# Neural-network predictions for known or invented materials

Q: What does ML-r²SCAN+rVV10 give for monolayer ZrS2 on VN(100)?
A: The unrelaxed work of separation is 0.9 J/m².

Q: What does ML-r2SCAN meta-GGA give for BaIr on amorphous Al2O3 (remark: a learned potential made the glass)?
A: The unrelaxed work of separation is 1.7 J/m².

Q: What does ML-r²SCAN+rVV10 with HSE06 band edges give for monolayer TiS3 contacted by Ca2N (remark: this method failed a lab check)?
A: The electron barrier is 0.1 eV.

Q: What does ML-r²SCAN with HSE06 band edges give for an iron-on-copper substitution in AgCuCdSiSe4 (#82) (remark: further charges may be stable)?
A: The transition level above valence band (+1/0) is 1.2 eV.

Q: What does ML-r²SCAN+rVV10 with HSE06 band edges give for PtCoO2(0001) (R-3m) on MgSb2O6(101) (P4_2/mnm) (remark: this method failed a lab check)?
A: The electron barrier is 0.6 eV.

Q: What does ML-r2SCAN meta-GGA give for Co and C on each other's sites in Ca2Co2SiC (Immm) (charge: 0)?
A: The energy to exchange two nearby atoms is 1.8 eV.

Q: What does ML-r²SCAN with hybrid band edges give for the a-Hf0.8Ge0.2O2/InGaSb2 interface (remark: a learned potential made the glass; this method failed a lab check)?
A: The electron barrier is 2.8 eV.

Q: What does ML-r²SCAN+rVV10 give for non-crystalline HfTiNbOx (Hf:Ti:Nb = 48:39:13) (remark: a learned potential made the glass)?
A: The density is 6.7 g/cm³.

Task: estimate the ML-r²SCAN+U+rVV10 result for K2LiCrBr6 (#164).
Answer: electron effective mass 2.7 electron masses

Task: estimate the ML-r²SCAN+rVV10 result for a film of Ce(001) on rhenium diboride-structured ReB2(10−10) (remark: this method failed a lab check).
Answer: work of separation 4.3 J/m²

Task: estimate the ML-r²SCAN+rVV10 with HSE06 band edges result for a film of Os(0001) on rutile-structured MgF2(110).
Answer: electron barrier 3.3 eV

Q: What does ML-r2SCAN meta-GGA give for non-crystalline Si-Al-Sc-O-N (cation ratio Si:Al:Sc = 45:32:23, N/(N+O) = 0.08) (remark: a learned potential made the glass)?
A: The formation energy is -3.0 eV/atom.

Q: What does ML-r²SCAN+rVV10 give for BaAu2SiSe4 (#20)?
A: The hole mass is 0.4 m_e.

Q: What does ML-r2SCAN meta-GGA give for TbTi3S6 (#164)?
A: The shear modulus is 45 GPa.

Q: What does ML-r²SCAN+U give for Na3Fr2Cu3Ti4O12 (C2/m)?
A: The electronic permittivity is 4.6.

Q: What does ML-HSE06 + SOC give for the junction between In0.9375Al0.0625As0.875Sb0.125 and In0.75Al0.25As0.75Sb0.25, strained to AlSb (001) (remark: this method failed a lab check)?
A: The electron barrier from the first layer into the second is 0.3 eV.